{"compound": "interface between crystalline AgPt and a-HfO2, interfacial oxygen 4.5 nm⁻²", "method": "ML-r²SCAN", "remark": "a learned potential made the glass", "unrelaxed W_sep [J/m²]": 2.39}
{"compound": "AgNbO3/KTa0.25Nb0.75O3 heterostructure, (001) orientation, at the in-plane lattice constant of GdGaO3", "method": "an ML model of a dielectric-dependent hybrid with spin–orbit coupling", "remark": "this method failed a lab check", "conduction band discontinuity ΔEc (positive if higher in KTa0.25Nb0.75O3) [eV]": 0.02}
{"compound": "Ni2Pd8Sn", "space_group": "#123", "method": "ML-r²SCAN", "predicted energy band gap [eV]": 0.00}
{"compound": "SrHfMgIn2Pt", "space_group": "#221", "method": "ML-r²SCAN", "electrical resistivity at 300 K [μΩ cm]": 34.4}
{"compound": "glassy Si0.68La0.28Ti0.04O0.93N0.62", "method": "ML-r²SCAN", "remark": "a learned potential made the glass", "predicted Eg (with band tails) [eV]": 2.62}
{"compound": "Ba2ZnN2 (001)/Li3P (10-11), coincidence cell 3", "method": "ML-r2SCAN+rVV10 with HSE06 band edges", "valence band discontinuity ΔEv (positive if higher in Ba2ZnN2) [eV]": 0.08}
{"compound": "Ca2AsF", "space_group": "#64", "system": "(0 1 0) surface plane, from the bulk band edges", "method": "ML-r2SCAN+rVV10", "ionisation energy [eV]": 3.02}
{"compound": "ZrGa2Cu7SnO13", "space_group": "#119", "method": "ML-HSE", "predicted energy band gap [eV]": 0.11}